Properties predicted by machine learning for known or invented materials

ML-r²SCAN+rVV10 with HSE06 band edges gives Cu(110) on top of Ca2Si(011) (remark: this method failed a lab check) an n-type Schottky barrier height of 0.40 eV. ML-r²SCAN+rVV10 with HSE06 band edges predicts that RuAl(111) on top of SrZn2As2(0001) (remark: this method failed a lab check) has an n-type Schottky barrier height of 0.46 eV.